* magnesium indium tin arsenide (MgIn<sub>2</sub>SnAs<sub>4</sub>) (space group #121), H interstitial: an ML model of the study of a defect (r²SCAN+rVV10, against HSE06's band edges) (remark: further charges may be stable) defect's formation energy in mid-gap, under the growth that favours it 1.4 eV
* strontium sulfide (SrS) (space group #225), substitutional La on the Sr site, in the growth limit that most favours this defect: ML-r²SCAN with HSE06 band edges (remark: further charges may be stable) formation energy with Fermi level in mid gap -1.1 eV
* Zn(NO3)2 (space group Pa-3), interstitial H: an ML model of the study of a defect (r²SCAN, against HSE06's band edges) (remark: further charges may be stable) defect's formation energy in mid-gap, under the growth that favours it 1.5 eV
* Hf<sub>3</sub>GeS<sub>8</sub> (space group #71), native S interstitial, in the growth limit that most favours this defect: ML-r²SCAN with HSE06 band edges (remark: further charges may be stable) formation energy with Fermi level in mid gap 1.0 eV
* LiCu<sub>4</sub>Cd<sub>10</sub>Ga<sub>5</sub>S<sub>20</sub> (space group #82), substitutional In on the Cd site: an ML model of the study of a defect (r²SCAN, against HSE06's band edges, with one trapped carrier's self-interaction removed) (remark: further charges may be stable) defect's formation energy in mid-gap, under the growth that favours it -0.1 eV
* Ca<sub>5</sub>Si<sub>2</sub>N<sub>6</sub> (space group #12), substitutional P on the Si site, in the growth limit that most favours this defect: ML-r²SCAN with HSE06 band edges (remark: further charges may be stable) formation energy with Fermi level in mid gap 0.3 eV
* WTe2 (space group P63/mmc), Nb on W's site, in the growth that favours it most: ML-r²SCAN+rVV10 with HSE06 band edges (remark: further charges may be stable) formation energy with Fermi level in mid gap -0.1 eV
* intermetallic RuCa<sub>2</sub> (space group #58), substitutional La on the Ca site, in the growth limit that most favours this defect: ML-r²SCAN with HSE06 band edges (remark: further charges may be stable) formation energy with Fermi level in mid gap 0.1 eV
* Cu3NbSe2S2 (space group Cmm2), Ni on Cu's site, in the growth that favours it most: ML-r²SCAN with HSE06 band edges (remark: further charges may be stable) formation energy with Fermi level in mid gap 0.6 eV
* magnesium cadmium platinum oxide (MgCdPtO<sub>4</sub>) (space group #74), substitutional Nb on the Mg site, in the growth limit that most favours this defect: ML-r²SCAN with HSE06 band edges (remark: further charges may be stable) formation energy with Fermi level in mid gap 2.5 eV
* calcium strontium oxide (Ca<sub>3</sub>SrO<sub>4</sub>) (space group #65), Sr monovacancy, in the growth limit that most favours this defect: ML-r²SCAN with HSE06 band edges (remark: further charges may be stable) formation energy with Fermi level in mid gap 0.3 eV
* rhodium bromide (RhBr<sub>3</sub>) (space group #167), Br monovacancy, in the growth limit that most favours this defect: ML-r²SCAN with HSE06 band edges (remark: further charges may be stable) formation energy with Fermi level in mid gap 1.6 eV
* indium gallium antimonide (InGaSb<sub>2</sub>) (space group #115), Sc interstitial: an ML model of the study of a defect (r²SCAN+rVV10, against HSE06's band edges) (remark: further charges may be stable) defect's formation energy in mid-gap, under the growth that favours it 1.9 eV
* CuK<sub>2</sub>PS<sub>2</sub> (space group #119), K monovacancy, in the growth limit that most favours this defect: ML-r²SCAN with HSE06 band edges (remark: further charges may be stable) formation energy with Fermi level in mid gap 0.1 eV
* Ag6As4S9 (space group P1), S on As's site, in the growth that favours it most: ML-r²SCAN with HSE06 band edges (remark: further charges may be stable) formation energy with Fermi level in mid gap 0.8 eV
* gallium tantalum oxide (GaTaO<sub>4</sub>) (space group #12), native Ga interstitial, in the growth limit that most favours this defect: ML-r²SCAN with HSE06 band edges (remark: further charges may be stable) formation energy with Fermi level in mid gap 0.7 eV
* barium calcium silicide (Ba<sub>3</sub>CaSi<sub>2</sub>) (space group #72), substitutional La on the Ba site, in the growth limit that most favours this defect: ML-r²SCAN with HSE06 band edges (remark: further charges may be stable) formation energy with Fermi level in mid gap -0.1 eV
* sodium silver arsenide (Na<sub>2</sub>AgAs) (space group #63), substitutional Ca on the Ag site, in the growth limit that most favours this defect: ML-r²SCAN with HSE06 band edges (remark: further charges may be stable) formation energy with Fermi level in mid gap 1.5 eV
* Ga<sub>4</sub>C<sub>2</sub>SeS (space group #82), C monovacancy, in the growth limit that most favours this defect: ML-r²SCAN with HSE06 band edges (remark: further charges may be stable) formation energy with Fermi level in mid gap 1.8 eV
* indium antimonide (InSb) (space group #186), substitutional Sn on the Sb site, in the growth limit that most favours this defect: ML-r²SCAN+rVV10 with HSE06 band edges (remark: further charges may be stable) formation energy with Fermi level in mid gap 0.4 eV
* Cu<sub>2</sub>CdSnSe<sub>2</sub>S<sub>2</sub> (space group #5), substitutional Ni on the Cu site: an ML model of the study of a defect (r²SCAN, against HSE06's band edges) (remark: further charges may be stable) defect's formation energy in mid-gap, under the growth that favours it 0.5 eV
* Cs2Ni2TiTe4 (space group P42/mcm), interstitial Cl: an ML model of the study of a defect (r²SCAN+rVV10, against HSE06's band edges) (remark: further charges may be stable) defect's formation energy in mid-gap, under the growth that favours it 1.4 eV
* Cu<sub>2</sub>CdSiSe<sub>4</sub> (space group #31), substitutional Dy on the Cd site, in the growth limit that most favours this defect: ML-r²SCAN with HSE06 band edges (remark: further charges may be stable) formation energy with Fermi level in mid gap 1.3 eV
* ordered inverse spinel Zn<sub>2</sub>TiO<sub>4</sub>, antisite O on the Zn sublattice: an ML model of the study of a defect (r²SCAN, against HSE06's band edges) (remark: further charges may be stable) defect's formation energy in mid-gap, under the growth that favours it 3.4 eV